Surrogate-model predictions

wurtzite GaN, extra Ga atom between lattice sites adjacent to La substituting for Ga | ML-predicted HSE06 (remark: shallow levels aren't counted) | E(+3/+1) − E_VBM: 2.25 eV
SiC in P63mc, substitutional Zn on the Si sublattice diffusing with a Si vacancy in the -3 charge state, 4H | ML-r2SCAN | migration barrier: 3.17 eV